Surrogate-model predictions

When the nearest-neighbour pair of an extra Co atom between lattice sites and a vacant Hf site in monoclinic HfO2 is calculated with estimated HSE06 (remark: shallow levels aren't counted), the transition level above valence band (+1/0) is 1.67 eV.
We ran ML-estimated r2SCAN on the interstitial Ru atom carrying total charge +1 in BN in P63/mmc (hexagonal) and found that its kinetic barrier to long-range diffusion is 0.51 eV.
We ran ML-predicted HSE06 on a nearest-neighbor pair of substitutional S on the Mo sublattice and Ca at a Mo site in 2H-MoS2 in P63/mmc and found that its binding energy of the -1 complex is 1.09 eV.
We ran ML-estimated HSE06 on the first-neighbour pair formed by substitutional Ag on the Hf site and one W atom in place of a host Hf atom in hafnon, HfSiO4 and found that its binding energy (positive if they attract) (Ag_Hf(-3) + W_Hf(+1) → Ag_Hf–W_Hf(-2)) is 1.06 eV.
When Ti on Cu's site next to Zr on Cu's site in Cu2O in Pn-3m is calculated with ML-HSE06, the charge-neutral pair binding energy is 0.77 eV.
We ran ML-estimated HSE06 on C on O's site next to Sn on Al's site in α-Al2O3 in R-3c and found that its binding energy (positive if they attract) (Fermi level at the valence band's top) is -3.04 eV.
When a C_i interstitial beside beryllium replacing a tungsten atom in 2H-WSe2 in P63/mmc is calculated with ML-estimated HSE06 (remark: shallow levels aren't counted), the ε(0/-1) above the valence band maximum is 0.67 eV.
When In on Ga's site next to Zr on Ga's site in wurtzite GaN in P63mc is calculated with ML-HSE06, the pair binding energy at total charge +1 is 0.02 eV.